These notes report only estimates from a machine-learned model of what the named methods would give, not calculations or measurements. Some random noise has been added.

The surrogate HSE06 prediction for the binding energy (separated minus paired, all defects neutral) of vanadium occupying one Si site and interstitial Ag on neighbouring sites in SiGe (F-43m) is about 2.0 eV.
Using surrogate r2SCAN, we find that the segregation energy (best interface site versus semiconductor bulk, negative values favour pile-up) for LaGe on Si(111) with an extra Al atom between lattice sites at the interface (remark: an idealized interface) is -2.6 eV.
The predicted relaxed work of separation for the Ag(001)/baddeleyite-type ZrO2(-111) junction incorporating C at an areal density of 9.0 nm^-2 (remark: this method failed a lab check: a work of adhesion's change between two substrates), using surrogate r2SCAN+rVV10, is 0.45 J/m2.
The predicted cluster binding energy (isolated neutral vacancy and dopants minus the neutral cluster) for a monovacancy with three Mg and one Sn substituted in its first shell in silicon, using surrogate HSE06, is 6.4 eV.
The entry for the interface between Au(111) and rock salt-type TiN(110) containing 4.6e14 H atoms per square centimetre (remark: not checked against measurements) records the surrogate r2SCAN relaxed adhesion energy (work per area to split the interface, minimized over which surface keeps the impurity) as 1.51 J/m2.
For an extra Co atom between lattice sites at the SiGe(001) face beneath a layer of NiSi2 (remark: an idealized interface), the surrogate r2SCAN interfacial segregation energy (energy at the preferred interface site, taking the semiconductor interior as zero) is about -2.1 eV.
Checked the surrogate HSE06 pairing energy (isolated neutral defects minus neutral pair, positive if bound) for substitutional P on the O site as a nearest neighbour of F at an interstitial site in monoclinic ZrO2 and got 2.27 eV.
Note on an interface holding Cl at a coverage of 1/3 ML between Ni(111) and LaOBr(001) (matlockite structure) (remark: not checked against measurements): work of separation (relaxed separated slabs minus the joined interface, per unit area, with the impurity on its preferred side) with surrogate r2SCAN is about 0.1 J/m2.
We report the surrogate r2SCAN interfacial dopant segregation energy for one As atom in place of a host Si atom at the junction of RhGe and SiGe(110) (remark: an idealized interface) as -0.9 eV.
Next is LiF(001) (rock salt structure) coated with In(101), with 5.4 atoms/nm² of N at the boundary (remark: not checked against measurements), where surrogate r2SCAN puts the work of separation after relaxation at 0.4 J/m2.
With surrogate HSE06, the neutral complex binding energy for substitutional As on the O site paired with Sc on the Ge sublattice at nearest-neighbour distance in quartz-type GeO2 is about 2.1 eV.
If surrogate r2SCAN is used for the ScPt/Si(111) heterointerface hosting a single N atom replacing Si (remark: an idealized interface), the resulting bulk-to-interface segregation energy is -1.1 eV.
The energy of segregation (dopant at the optimal interface site minus dopant in the semiconductor) obtained with surrogate r2SCAN for the Al interstitial at the interface that Ge(001) forms with TiAl3 (remark: an idealized interface) is -1.8 eV.
